Estimates, from a fitted model

For each compound: ML-estimated modulus of compression [GPa]; ML-estimated linear thermal expansion coefficient [10⁻⁶/K]
Zr6Rh7Se16 (zirconium rhodium selenide) is 79, 11.5
WP0.784N0.196 [Fm-3m] is 275, 7.6
intermetallic HoCd is 62, 14.2
Li6MoO6 [Pnma] is 69, 21.3
Mo3Sb6.4Te0.6 is 113, 10.9
LiPdO2 (lithium palladium oxide) is 94, 14.6
Br0.9Cl0.1 is 8.2, 48.3
MgNd2O4 (magnesium neodymium oxide) is 138, 11.2
MoN2 (molybdenum nitride) is 333, 5.0
Gd0.96Y0.04Pd3B0.35 (gadolinium yttrium palladium boride) is 147, 12.3
InCrSb3 (indium chromium antimonide) is 57, 13.2
FeHgS6 is 28.6, 13.8
Ca2HgSe3 (calcium mercury selenide) [Pnma] is 46.8, 14.3
Sr2CaF6 (strontium calcium fluoride) is 72, 19.5
C2GeO4 is 12.6, 17.4
SmTiBrO3 is 83, 9.9